Estimates for ideal, clean interfaces

1. CuAu(101) in contact with ruthenium diboride-type RuB2(110): estimated r²SCAN+rVV10 (remark: this method has passed no lab check, and failed one on pairs that react) work of separation 2.93 J/m^2
2. Pm-3m ScPt3(100) on R-3m AgScO2(0001): estimated r²SCAN+rVV10 (remark: this method failed a lab check: work of separation) work of separation 2.24 J/m^2
3. KBr(110) with a LaOF(100) overlayer: estimated r²SCAN+rVV10 work of separation 0.42 J/m^2
4. Pm-3m Rb3AuO(110) on Fm-3m KH(100): estimated r²SCAN+rVV10 work of separation 0.23 J/m^2
5. TiRe(100) with an AuZn(110) overlayer: estimated r²SCAN+rVV10 work of separation 3.57 J/m^2
6. hexagonal Co(10-11) with an Y2C(0001) overlayer: estimated r²SCAN+rVV10 work of separation 3.36 J/m^2
7. F-43m GaP(110) on P-4m2 InGaSb2(100) [zincblende (110)]: estimated r²SCAN+rVV10 work of separation 0.72 J/m^2
8. Fm-3m SrF2(110) on Fm-3m Rb2Te(111): estimated r²SCAN+rVV10 work of separation 0.27 J/m^2
9. LaInO3(001) with a LaOF(100) overlayer: estimated r²SCAN+rVV10 work of separation 1.45 J/m^2
10. Fd-3m ScNi2(100) on Pm-3n W(100): estimated r²SCAN+rVV10 work of separation 5.71 J/m^2
11. P63/mmc Ti(10-11) on Pbcn W2C(101): estimated r²SCAN+rVV10 work of separation 5.62 J/m^2
12. Fm-3m Ir(100) on F-43m InSb(110): estimated r²SCAN+rVV10 (remark: this method failed a lab check: work of separation) work of separation 3.1 J/m^2
13. Fm-3m Pb(100) on P42/nmc HfO2(001): estimated r²SCAN+rVV10 (remark: this method failed a lab check: work of separation) work of separation 0.48 J/m^2
14. ScPd3(111) with a TiSi2(010) [Fddd] overlayer: estimated r²SCAN+rVV10 work of separation 3.32 J/m^2
15. Pd4S(100) with a ScAl3(111) overlayer: estimated r²SCAN+rVV10 work of separation 4.33 J/m^2
16. GeSe(100) with a Mg3Sb2(10-11) overlayer: estimated r²SCAN+rVV10 work of separation 0.47 J/m^2